Neural-network predictions for known or invented materials (not calculations).

CaF2(111) on top of V3B4(001), fit 3 | ML-r²SCAN+rVV10 (remark: this method failed a lab check) | work per unit area to separate the interface into two free surfaces 1.13 J m⁻²
La2BeO4 (space group P21/c) | ML-r²SCAN | E_form -3.48 eV per atom
In0.1875Al0.8125As/In0.125Ga0.875Sb interface, (110) orientation, at the in-plane lattice constant of In0.875Al0.125As | ML-HSE06 + spin-orbit coupling (remark: this method failed a lab check) | Ev(In0.1875Al0.8125As) - Ev(In0.125Ga0.875Sb) -1.04 eV
monoclinic Sc2Mn3Ag4 (space group C2/m) | ML-r²SCAN | estimated energy gap 0.00 eV
GaAs0.3125Sb0.6875/Hg0.25Zn0.25Cd0.0625Mg0.4375Se interface, (110) orientation, at the in-plane lattice constant of GaAs | ML-HSE06 + spin-orbit coupling (remark: this method failed a lab check) | Ec(Hg0.25Zn0.25Cd0.0625Mg0.4375Se) - Ec(GaAs0.3125Sb0.6875) -0.25 eV
PSnSe (space group Pca21) | ML-r²SCAN | electronic dielectric constant 12.0
tetragonal La3Sb4As2Pd3 (space group P-4) | ML-r²SCAN+rVV10 | bulk modulus B0 86 GPa
AlAs0.5625Sb0.4375/Al0.375Ga0.625As0.8125P0.1875 interface, (001) orientation, at the in-plane lattice constant of InP | ML-HSE06 + spin-orbit coupling (remark: this method failed a lab check) | Ev(AlAs0.5625Sb0.4375) - Ev(Al0.375Ga0.625As0.8125P0.1875) -0.02 eV
amorphous SiO2/HfO2 with a mixed-oxide dipole layer (75% Lu, 25% In) | ML-r²SCAN (remark: a learned potential made the glass; this method failed a lab check; the HfO2 is largely crystalline) | threshold voltage shift -0.193 V
NbAs2(20-1) contact to AlN(11-20), fit 2 | ML-r²SCAN+rVV10 with HSE06 band edges (remark: this method failed a lab check) | n-type barrier height 2.84 eV
CrN2Se2 (space group C2/m), (201) surface | ML-r²SCAN+rVV10 | workfunction 5.24 eV
rhombohedral HgGa2Se2 (space group R-3m) | ML-r²SCAN+rVV10 | estimated energy gap 1.38 eV
CuGaTe2(110) with a ZnGeAs2(101) overlayer | ML-r²SCAN+rVV10 with HSE06 band edges | Ev(ZnGeAs2) - Ev(CuGaTe2) 0.01 eV
Fe(110)/TaC(001) (rock salt structure) | ML-r²SCAN+rVV10 (remark: this method failed a lab check) | reversible work per unit area to separate the interface into two free surfaces 3.42 J m⁻²
trigonal CsSnBi (space group P3), evaluated at temperature T = 300 K | ML-r²SCAN | isotopically pure κph 0.33 W/m·K
hexagonal Ag5As5Se9O6 (space group P6_3mc) | ML-r²SCAN+rVV10 | conduction-band effective mass 0.65 mₑ